Formula	Space group	Case	Theory	Remark	Result
YbIr4P	P6/mmm	-	ML-r²SCAN	-	predicted band-gap energy 0.00 eV
InRbTeSe	Ima2	temperature: 300	ML-r2SCAN+rVV10	-	average lattice thermal conductivity κ<sub>L</sub> at 300 K without isotope scattering (Boltzmann transport equation, r2SCAN) 0.80 W/(m K)
Zr in Ta at 400 K	-	-	ML-r²SCAN	-	free energy of grain boundary segregation -0.55 eV
amorphous As20Se50Hf30	-	-	ML-r2SCAN with HSE06's shift	a learned potential made the glass; this method failed a lab check	predicted Tauc band gap 1.96 eV
crystalline TaZr/amorphous Al<sub>2</sub>O<sub>3</sub>	-	-	ML-r²SCAN	a learned potential made the glass; this method failed a lab check	gate electrode EWF 3.72 eV
AgNi<sub>3</sub>Cu<sub>8</sub>	P4/mmm	-	ML-r²SCAN	-	predicted band-gap energy 0.00 eV
W<sub>2</sub>Cr<sub>3</sub>O<sub>10</sub>	P4<sub>2</sub>nm	neutral V<sub>O</sub> defect, O-rich limit	ML-r²SCAN	-	formation energy E<sub>f</sub> 5.22 eV
SrAg8Pd5Se2	Pmmm	-	ML-r²SCAN	-	bulk modulus 96 GPa
AlAsSb (Sb content 12.5%)/Hg<sub>0.1875</sub>Zn<sub>0.1875</sub>Mg<sub>0.625</sub>S interface, (001) orientation, at the in-plane lattice constant of GaAs	-	-	ML-HSE06+SOC	this method failed a lab check	ΔE<sub>v</sub> (AlAs<sub>0.875</sub>Sb<sub>0.125</sub> relative to Hg<sub>0.1875</sub>Zn<sub>0.1875</sub>Mg<sub>0.625</sub>S) 1.71 eV
1L-GaSe contacted by VS<sub>2</sub>	-	-	ML-r2SCAN+rVV10 with HSE06 band edges	this method failed a lab check	barrier height Φ<sub>Bn</sub> 2.08 eV
amorphous Sn<sub>0.6</sub>Al<sub>0.4</sub>O<sub>1.54</sub>N<sub>0.17</sub> on 4H-SiC	-	-	ML-r2SCAN with hybrid band edges	a learned potential made the glass; this method failed a lab check	ΔE<sub>c</sub> (Sn<sub>0.6</sub>Al<sub>0.4</sub>O<sub>1.54</sub>N<sub>0.17</sub> relative to 4H-SiC) -1.44 eV
Ti<sub>8</sub>C<sub>5</sub>	R-3m	-	ML-r²SCAN	-	electrical resistivity at 300 K 39.5 μΩ cm